Values estimated by a neural network (not simulated directly):

- ZnSbC in Cm: ML-r2SCAN+rVV10 C66 31.2 GPa
- Ca3Sr2Si2N6 in C2/c: ML-r2SCAN C66 50.2 GPa
- SmRhSe₃ in Pnma: ML-r2SCAN C66 51.8 GPa
- TmPdSi in Imm2: ML-r2SCAN C66 56.0 GPa